Estimates for ideal, clean interfaces

1. BaNiF6(10-10) deposited on ScNbO4(010): ML-estimated r2SCAN+rVV10 work of separation 0.78 J/m²
2. ScNiBi(110) deposited on RbN3(001): ML-estimated r2SCAN+rVV10 work of separation 0.99 J/m²
3. NbIr3(110) deposited on BP(110): ML-estimated r2SCAN+rVV10 (remark: this method failed a lab check: work of separation) work of separation 3.88 J/m²
4. Pt2Ge3(100) deposited on Bi2Se3(0001): ML-estimated r2SCAN+rVV10 (remark: this method failed a lab check: work of separation) work of separation 0.82 J/m²